Estimates, from a fitted model

ML-estimated incompressibility [GPa]
Mg<sub>2.96</sub>Cs<sub>0.04</sub>Ag<sub>1.4925</sub>Bi<sub>0.4975</sub>S<sub>0.01</sub> is 51
Cd3K is 26
MgHfN<sub>2</sub> is 190
ZnN<sub>2</sub> is 80
Fe0.94Si0.06 is 160
Sr<sub>3</sub>PrCr<sub>2</sub>O<sub>8</sub> is 130
SrZr3O2 is 120
ZnNd2O4 is 130
Dy<sub>6</sub>Bi<sub>4</sub>Ir<sub>6</sub>O<sub>27</sub> is 160
SrFe4N0.15Sb11.85 is 90
CsTa3 is 56
Fe0.9Ni0.1 is 150
Tb4Dy3V3O18 is 130
Nb<sub>6</sub>AlGeP<sub>4</sub> is 180
Mg<sub>4</sub>Pb is 38
SrSc<sub>2</sub> is 31
LaAsF is 77
Co<sub>4</sub>P<sub>12</sub>Y is 150
SmO<sub>4</sub> is 80
Pr<sub>2</sub>HfSi<sub>2</sub>O<sub>9</sub> is 140
SrWO<sub>3</sub> (Cmcm) is 190
Na<sub>2</sub>Mo<sub>2</sub>O<sub>7</sub> is 42
P<sub>2</sub>Te<sub>3</sub> is 28
NiSiN<sub>2</sub> is 190
Ba2Mn3O8 is 110
NbRh<sub>2</sub> is 260
AsN3 is 20
In<sub>4</sub>Ga<sub>3</sub>SbO<sub>13</sub> is 180
CaMgCr<sub>6</sub>Si<sub>2</sub>O<sub>15</sub> is 190
Er<sub>4</sub>Bi<sub>3</sub> is 66
Fe<sub>2</sub>SF<sub>2</sub> is 90
LaZrNbSe<sub>6</sub> is 50